Predictions of a model fitted to DFT for known or invented materials.

an ML model of the study of a defect (r2SCAN, against HSE06's band edges, with one trapped carrier's self-interaction removed) predicts that a Na substitutional on Ca in rhombohedral HgCaO$_2$ [R$\bar{3}$m] (remark: further charges may be stable) has a formation energy of the defect with the Fermi level at mid-gap, under growth conditions that favour it of 0.70 eV.

ML-r²SCAN gives the (011) surface of C5H22B11NSn [P-1] (from the bulk band edges) an E$_{vac}$ − E$_{VBM}$ of 6.32 eV.

ML-GW (G0W0 from r2SCAN) predicts that hexagonal Am$_2$Gd$_2$Si$_3$Ge$_3$O$_{18}$ [P6$_3$/m] has a predicted energy band gap of 3.46 eV.

ML-HSE gives AgNi(SO4)2 [P-1] an electronic dielectric constant of 4.45.